A fitted model's guesses for possibly hypothetical materials (not simulated directly)

When Al₄MgP₆Si in I2₁2₁2₁ is calculated with ML-r²SCAN, the estimated hydrostatic deformation potential of the lowest direct gap (dE/d ln V) is 1.88 eV.